Task: estimate the ML-r²SCAN result for TaVNi2B2 [P-62m].
Answer: shear modulus 148 GPa